Surrogate-model predictions

Calculations on Cmcm YGe(001) on Fd-3m Si(100) with surrogate r2SCAN+rVV10 (remark: this method failed a lab check: work of separation) yield a work of interfacial separation of 1.85 J/m².
With surrogate r2SCAN+rVV10, we obtain for the orthorhombic AuSn<sub>4</sub>(010)/tetragonal AgLaOS(001) interface (remark: this method failed a lab check: work of separation) a work of interfacial separation of 1.23 J/m².
Calculations on the L12 Ni<sub>3</sub>Si(100)/tetragonal Zr<sub>9</sub>S<sub>2</sub>(001) interface with surrogate r2SCAN+rVV10 yield a work of interfacial separation of 4.57 J/m².
With surrogate r2SCAN+rVV10, we obtain for the fcc Au(100)/SiO<sub>2</sub>(101) (I-42d) interface (remark: this method failed a lab check: work of separation) a work of interfacial separation of 1.73 J/m².
With surrogate r2SCAN+rVV10, we obtain for Pm-3m YbHg(110) on Fd-3m Ca2Nb2O7(110) (remark: this method failed a lab check: work of separation) a work of interfacial separation of 1.41 J/m².
With surrogate r2SCAN+rVV10, we obtain for the cubic TbHg(100)/rock-salt NaH(100) interface (remark: this method failed a lab check: work of separation) a work of interfacial separation of 0.84 J/m².
Calculations on the hexagonal SrAgP(10-14)/CdSb-type ZnAs(001) interface with surrogate r2SCAN+rVV10 yield a work of interfacial separation of 0.8 J/m².
With surrogate r2SCAN+rVV10, we obtain for the B2 ErMg(111)/orthorhombic PtSi(100) interface a work of interfacial separation of 3.56 J/m².
With surrogate r2SCAN+rVV10, we obtain for the bcc W(110)/tetragonal CdSnAs<sub>2</sub>(101) interface (remark: this method failed a lab check: work of separation) a work of interfacial separation of 2.38 J/m².
With surrogate r2SCAN+rVV10, we obtain for the tetragonal WSi<sub>2</sub>(110)/tetragonal SrMoO<sub>4</sub>(001) interface (remark: this method failed a lab check: work of separation) a work of interfacial separation of 1.04 J/m².
Calculations on P4/mmm SrNb4O6(001) on P63/mcm Y5Ge3(10-10) with surrogate r2SCAN+rVV10 yield a work of interfacial separation of 2.2 J/m².
Calculations on Fd-3m MgCu2(100) on Fm-3m PbSe(100) with surrogate r2SCAN+rVV10 (remark: this method failed a lab check: work of separation) yield a work of interfacial separation of 1.19 J/m².